Machine-learning estimates, not calculations

## I41/amd Sn(110) on R-3m Bi2Se3(0001)
ML-predicted r2SCAN+rVV10 results
remark: this method failed a lab check: work of separation
work of separation W_sep: 0.37 J/m^2

## Pnma Ru4Si3(001) on P-3m1 SrZn2P2(10-11)
ML-predicted r2SCAN+rVV10 results
remark: this method failed a lab check: work of separation
work of separation W_sep: 1.73 J/m^2

## Pm-3n W(111) on R-3m Sb2Te3(0001)
ML-predicted r2SCAN+rVV10 results
remark: this method failed a lab check: work of separation
work of separation W_sep: 3.02 J/m^2

## Zn(0001) (P6_3/mmc)/SrAg5(0001) (P6/mmm) interface
ML-predicted r2SCAN+rVV10 results
work of separation W_sep: 1.66 J/m^2

## PbF2(111) with a Ru(0001) overlayer
ML-predicted r2SCAN+rVV10 results
remark: this method failed a lab check: a work of adhesion's change between two substrates
work of separation W_sep: 1.03 J/m^2

## LaPt2(110) (Fd-3m)/Sr3V2O8(01-12) (R-3m) interface
ML-predicted r2SCAN+rVV10 results
remark: this method failed a lab check: work of separation
work of separation W_sep: 1.5 J/m^2

## Ir(100) (Fm-3m)/LaMg(100) (Pm-3m) interface
ML-predicted r2SCAN+rVV10 results
work of separation W_sep: 4.67 J/m^2

## V2AlC(0001) (P6_3/mmc)/AgCuS(001) (Cmcm) interface
ML-predicted r2SCAN+rVV10 results
remark: this method failed a lab check: work of separation
work of separation W_sep: 3.36 J/m^2

## ScGe(001) (Cmcm)/CuAl(10-1) (C2/m) interface
ML-predicted r2SCAN+rVV10 results
work of separation W_sep: 2.36 J/m^2

## C2/c SrGeO3(10-1) on I-42d SiO2(110)
ML-predicted r2SCAN+rVV10 results
work of separation W_sep: 1.85 J/m^2

## TiB(101) (Pnma)/NbSe2(0001) (P6_3/mmc) interface
ML-predicted r2SCAN+rVV10 results
work of separation W_sep: 2.87 J/m^2

## Pd2Si(10−11) with a Fe(110) overlayer
ML-predicted r2SCAN+rVV10 results
remark: this method has passed no lab check, and failed one on pairs that react
work of separation W_sep: 3.3 J/m^2

## Os(0001) on MgSiN2(100) (β-NaFeO2 structure)
ML-predicted r2SCAN+rVV10 results
remark: this method failed its lab check
work of separation W_sep: 2.57 J/m^2

## P42/mnm RuO2(101) on Cmc21 Al4CO4(110)
ML-predicted r2SCAN+rVV10 results
remark: this method failed a lab check: work of separation
work of separation W_sep: 1.17 J/m^2

## LuPd(100) (Pm-3m)/NdMg2(110) (Fd-3m) interface
ML-predicted r2SCAN+rVV10 results
work of separation W_sep: 2.46 J/m^2

## Tl(0001) on LaOCl(001) (matlockite structure)
ML-predicted r2SCAN+rVV10 results
remark: this method failed a lab check: a work of adhesion's change between two substrates
work of separation W_sep: 0.34 J/m^2

## HfB2(0001) (P6/mmm)/CaTe(100) (Fm-3m) interface
ML-predicted r2SCAN+rVV10 results
remark: this method failed a lab check: work of separation
work of separation W_sep: 1.52 J/m^2

## SiTe2(0001) (P-3m1)/Mo3Si(110) (Pm-3n) interface
ML-predicted r2SCAN+rVV10 results
work of separation W_sep: 3.11 J/m^2

## Zr3AlN(010) (Cmcm)/LaSb(100) (Fm-3m) interface
ML-predicted r2SCAN+rVV10 results
work of separation W_sep: 2.08 J/m^2

## PtF4(100) (Fdd2)/WS2(0001) (P6_3/mmc) interface
ML-predicted r2SCAN+rVV10 results
work of separation W_sep: 0.54 J/m^2

## LiGa(110) (Fd-3m)/Mg2Si(110) (Fm-3m) interface
ML-predicted r2SCAN+rVV10 results
remark: this method failed a lab check: work of separation
work of separation W_sep: 1.6 J/m^2

## P6/mmm NbAu2(11-20) on Pnma Ni2Si(100)
ML-predicted r2SCAN+rVV10 results
work of separation W_sep: 3.37 J/m^2

## LuMg(110) (Pm-3m)/InGaAs2(100) (P-4m2) [zincblende (110)] interface
ML-predicted r2SCAN+rVV10 results
remark: this method failed a lab check: work of separation
work of separation W_sep: 2.04 J/m^2

## TbAs(100) (Fm-3m)/MnPt(101) (P4/mmm) interface
ML-predicted r2SCAN+rVV10 results
work of separation W_sep: 2.23 J/m^2